Values estimated by a neural network for real and hypothetical materials (not first-principles results)

Calculations on a CaLa31O32Se8S16(110) slab in Pmm2 (from the bulk band edges) with ML-DFT (r2SCAN) yield an ionization energy of 4.12 eV.

With ML-DFT (r2SCAN), we obtain for a CdZnSbCl(001) slab in Pnma (from the bulk band edges) an ionization energy of 5.21 eV.